crystal	symmetry	case	functional	remark	result
La2ReO2Br4	C2/m	-	ML-r2SCAN+rVV10 and HSE06	-	static dielectric constant ε<sub>0</sub> 10.9
I4/mmm Gd2BiO2(101) on P-3m1 SrMg2As2(0001)	-	-	ML-r2SCAN+rVV10 with HSE06 band edges	this method failed a lab check; 4f levels left out	electron Schottky barrier 0.97 eV
Hf<sub>2</sub>V<sub>3</sub>Zn<sub>6</sub>CrRu<sub>6</sub>	P-3m1, No. 164	(10-11) surface plane	ML-PBEsol	-	work function Φ 4.25 eV
AuGeSe<sub>3</sub>	Pbcn, No. 60	-	ML-HSE06	-	estimated VBM–CBM gap 1.05 eV
Y<sub>4</sub>Pd<sub>3</sub>Pt	Pmm2, No. 25	(100) surface plane	ML-r2SCAN	-	surface formation energy 1.22 J/m^2
monolayer WSSe (Se side down) supported on ZrSiS	-	-	ML-r2SCAN+rVV10	-	unrelaxed separation energy per unit area 0.30 J/m^2
BiAlTeO<sub>6</sub>	P-31c, No. 163	-	ML-r2SCAN	-	K<sub>0</sub> 154 GPa
BiAlO3	P2/c	(21-1) surface	ML-r2SCAN	-	surface formation energy 0.75 J/m^2
GaSb/GaSb<sub>0.8125</sub>P<sub>0.1875</sub> interface grown on InP(001)	-	-	ML-HSE06 + SOC	this method failed a lab check	valence band discontinuity ΔE<sub>v</sub> (positive if higher in GaSb) 0.22 eV
InLa gate on amorphous Al<sub>2</sub>O<sub>3</sub>	-	-	ML-r2SCAN	a learned potential made the glass	unrelaxed interfacial separation energy per unit area 2.33 J/m^2
YWO<sub>2</sub>(BO<sub>3</sub>)	C2/m, No. 12	-	ML-r2SCAN+U	-	formation enthalpy -2.83 eV per atom
β-Ga<sub>2</sub>O<sub>3</sub>(010) with an YPb<sub>3</sub> overlayer	-	-	ML-r2SCAN	-	interfacial energy γ -0.85 J/m^2